1. Sn3Fe2Mo [#65]: ML-r²SCAN magnitude of the spin polarization at the Fermi level 0.5 %